Every entry in this file is a machine-learned estimate of what the listed functional would return, not a calculated or measured result. Some random noise has been added.

ML-predicted r2SCAN | the Se-on-Si substitution at the interface that SiGe(110) forms with V (bcc) (remark: an idealized interface) | bulk-to-interface transfer energy (dopant energy at the best interface site minus that in the semiconductor) | about -2.7 eV
ML-predicted r2SCAN interface segregation energy (lowest-energy interface site minus semiconductor bulk site) for substitutional Zn on the Si site located at the Si(001)/VIr boundary (remark: an idealized interface): about -1.9 eV.
ML-predicted r2SCAN puts the solute segregation energy (energy with the dopant at its preferred interface site less that with it in the semiconductor) for an interface between Cd and Si(111) containing a single Zn atom replacing Si (remark: an idealized interface) at about -1.53 eV.
In ML-predicted r2SCAN, the relaxed separation work (lower of the values for leaving the impurity on the film or on the substrate) associated with the Fe(110)/CuAl2-type Ni2B(101) interface after the addition of a sheet density of 1.3e15 Zr atoms per cm² (remark: not checked against measurements) is about 4.1 J/m2.
In the case of an interface holding 11.9 atoms/nm² of C between Ni(001) and X2 oxyorthosilicate-type Y2SiO5(-111) (remark: not checked against measurements), the relaxed work of separation (cost per unit area of detaching the film, with the impurity on the more favourable face) from ML-predicted r2SCAN is 0.98 J/m2.
The pair binding energy (energy of the isolated neutral defects minus that of the neutral pair) obtained with ML-predicted HSE06 for the 1NN complex of interstitial Ag with substitutional Cd in germanium is 1.52 eV.
In the ML-predicted HSE06 description of W substituting for Ge as a nearest neighbour of the S_i defect in SiGe, ordered as zinc blende (the real alloy is random) (remark: all defects neutral), the defect-pair binding energy is 1.44 eV.
For the Sn(100)/Mo-ended SrMoO3(001) (cubic perovskite structure) boundary decorated with N impurities at 8.5e14 cm⁻² (remark: this method has passed no lab check, and failed one on pairs that react), the interfacial work of separation (both surfaces relaxed, impurity retained by the one that binds it more strongly) expected from ML-predicted r2SCAN+rVV10 is 0.5 J/m².
For the Ti-on-Si substitution with the Li interstitial as its nearest neighbour in 3C-SiC, we find the ML-predicted HSE06 pair binding strength (energy by which the neutral pair lies below its separate neutral constituents) to be 1.0 eV.
The value we adopt for the ML-predicted HSE06 neutral complex binding energy of P at a site normally held by Te paired with the Li interstitial at nearest-neighbour distance in zinc-blende CdTe is 1.5 eV.
Method: ML-predicted r2SCAN; property: segregation energy per atom (most stable interface position minus a position inside the semiconductor); structure: an interface between YGa2 and Si(111) containing an extra B atom between lattice sites (remark: an idealized interface); value: about -3.0 eV.
The table lists the ML-predicted HSE06 pair dissociation energy (energy needed to split the neutral pair into isolated neutral defects) for the 1NN complex of a vacancy left by a missing O atom with the As-on-O substitution in orthorhombic Si2N2O as 2.1 eV.
Turning to substitutional P at the amorphous ScTaO4/SiGe(001) interface (remark: an idealized interface; a learned potential made the glass), the ML-predicted r2SCAN dopant segregation energy amounts to -0.7 eV.
As for one Nb atom in an interstitial position as a nearest neighbour of Bi substituting for Zn in wurtzite ZnO (remark: all defects neutral), the pair binding energy with ML-predicted HSE06 comes out at 1.2 eV.
As for La at a site normally held by Sr with Si substituting for Ti as its nearest neighbour in SrTiO3 (I4/mcm), the neutral-pair binding energy (positive when the pair is more stable than its separate neutral parts) with ML-predicted HSE06 comes out at 0.8 eV.
